Estimates, from a fitted model

Chapter 3 focuses on Ga0.9Dy0.1, with an ML-estimated bulk modulus of 72 GPa.
the iron boride Fe5B3 has an ML-estimated bulk modulus of 197 GPa at room temperature.
Meanwhile, the ML-estimated incompressibility of Al2GeLuO8Y is 107 GPa.
Right, the ML-estimated compression modulus of the barium ytterbium nickel sulfide BaYb2NiS5 is 69 GPa.
// Br3Au5: ML-estimated polycrystalline bulk modulus is 25 gigapascals
Under ambient conditions, the strontium calcium nitride Sr2Ca6N7 has an ML-estimated compression modulus of 65 GPa.